Values estimated by a neural network (not first-principles results).

Q: What does ML-r²SCAN+rVV10 with HSE06 band edges give for a Pa-3 ZnSe2(110)/R-3m Sb2Te3(0001) stack?
A: The VBO (ZnSe2 relative to Sb2Te3) is -0.38 eV.